Properties predicted by machine learning for real and hypothetical materials:

Formula  Symmetry  Case  Functional  Remark  Ionization potential [eV]
(100) Cr1 Li4 O4 Te1 surface  P2_13  -  ML-DFT-r2SCAN  -  4.8
(112) F12 In1 Mn2 Na5 surface  P-1  -  ML-r2SCAN+U  -  5.1
(0001) H6 Pt1 Zn1 surface  R-3m  -  ML-DFT-r2SCAN  -  6.4
(102) Dion–Jacobson RbNdTa2O7 surface  P4/mmm  -  ML-DFT-r2SCAN  4f levels left out  5.9
(010) Hg6 Li1 Sc1 Te8 surface  Imm2  -  ML-r2SCAN+rVV10  -  5.4
SrMgS2  Pnma  (201) surface  ML-r2SCAN+rVV10  -  5.0
(311) Lu2 O4 Sr1 surface  Fd-3m  -  ML-DFT-r2SCAN  -  3.8
Na2KBi2NbV2O12  C2/c  (010) surface  ML-DFT-PBEsol  -  5.9
(100) Mg1 S1 surface  Pnma  -  ML-DFT-r2SCAN  -  6.2
Ag2BeSiTe4  I-4  (100) surface  ML-DFT-r2SCAN  -  5.2
(010) As3 Li5 Zr1 surface  C2/c  -  ML-DFT-r2SCAN  -  4.0
(0001) Al3 K1 P4 Sn1 surface  P3m1  -  ML-r2SCAN+rVV10  -  1.4
CaPrNiAlO6  R3  (22-43) surface  ML-r2SCAN+rVV10  4f levels left out  6.2
(01-1) As1 I1 La4 O4 surface  P-1  -  ML-r2SCAN+D4  -  3.4
(001) Cu2 Ge3 O8 surface  C2/m  -  ML-r2SCAN+U+rVV10  -  7.2
(10-14) Al1 B2 O6 Sc1 surface  R-3  -  ML-DFT-r2SCAN  -  7.3